Predictions of a model fitted to DFT for possibly hypothetical materials (not first-principles results).

| Crystal | Theory | Remark | Energy of formation from the elements [eV per atom] |
|---|---|---|---|
| amorphous Fe60B26P14 | ML-r2SCAN meta-GGA | a learned potential made the glass | -0.07 |
| 85.1TiO2·7.5Nb2O5·7.5B2O3 glass | ML-r2SCAN+rVV10 | a learned potential made the glass | -3.13 |
| Sn7Sb31Se62 glass | ML-r2SCAN+rVV10 | a learned potential made the glass | -0.21 |
| glassy Fe73Nb23Si4 | ML-r2SCAN meta-GGA | a learned potential made the glass | 0.10 |
| Ta28B72 glass | ML-r2SCAN meta-GGA | a learned potential made the glass | -0.28 |
| (SnO2)0.601(In2O3)0.21(Ga2O3)0.189 glass | ML-r2SCAN+rVV10 | a learned potential made the glass | -1.82 |
| amorphous In58As19Te13S10 | ML-r2SCAN+rVV10 | a learned potential made the glass | -0.25 |
| Al12As8Te76S4 glass | ML-r2SCAN+rVV10 | a learned potential made the glass | -0.06 |
| B0.51Si0.47Zr0.02O0.698N0.698 glass | ML-r2SCAN+rVV10 | a learned potential made the glass | -1.79 |
| amorphous Ti79Lu9Ta9Al3 oxide | ML-r2SCAN+rVV10 | a learned potential made the glass | -3.33 |
| amorphous Si75W16Zr9 oxynitride with 64% N | ML-r2SCAN+rVV10 | a learned potential made the glass | -1.64 |
| 52ZrO2·15.6La2O3·32.4HfO2 glass | ML-r2SCAN+rVV10 | a learned potential made the glass | -3.74 |
| Ga50H50 glass (at.%, mass density 3.468 g cm⁻³) | ML-r2SCAN+rVV10 | a learned potential made the glass | 0.30 |
| 22.2Nb2O5·39.2TiO2·30.1SiO2·8.5Ta2O5 glass | ML-r2SCAN+rVV10 | a learned potential made the glass | -3.01 |
| amorphous Ga56Hf28Nb12Sn4 oxide | ML-r2SCAN+rVV10 | a learned potential made the glass | -2.64 |
| amorphous Zn40Y23Mg19Ta18 oxide | ML-r2SCAN+rVV10 | a learned potential made the glass | -2.75 |